ML-r2SCAN predicts that hexagonal GaNiMoC (P63mc, hexagonal) has a unscreened plasma energy of free electrons of 3.68 eV.